Surrogate-model predictions

{"formula": "tetragonal TiH2(112) on cubic Mo(110)", "xc": "ML-estimated r2SCAN+rVV10", "separation work [J/m²]": 3.34}
{"formula": "orthorhombic Ta5B6(010) on tetragonal XeF2(101)", "xc": "ML-estimated r2SCAN+rVV10", "remark": "this method failed a lab check: work of separation", "separation work [J/m²]": 2.78}
{"formula": "cubic VTc(110) on rhombohedral KTbS2(10-14)", "xc": "ML-estimated r2SCAN+rVV10", "remark": "this method failed a lab check: work of separation", "separation work [J/m²]": 1.87}
{"formula": "tetragonal RbAlF4(100) on orthorhombic TcP3(100)", "xc": "ML-estimated r2SCAN+rVV10", "separation work [J/m²]": 0.46}
{"formula": "tetragonal InGaP2(100) [zincblende (110)] on tetragonal BaWO4(001)", "xc": "ML-estimated r2SCAN+rVV10", "separation work [J/m²]": 0.57}
{"formula": "hexagonal NiSb(0001) on trigonal Ni2In3(0001)", "xc": "ML-estimated r2SCAN+rVV10", "separation work [J/m²]": 2.96}
{"formula": "cubic ThRh3(110) on orthorhombic YGe(001)", "xc": "ML-estimated r2SCAN+rVV10", "separation work [J/m²]": 4.02}
{"formula": "cubic PdAs2(111) on rhombohedral GeSb2Te4(0001)", "xc": "ML-estimated r2SCAN+rVV10", "remark": "this method failed a lab check: work of separation", "separation work [J/m²]": 0.85}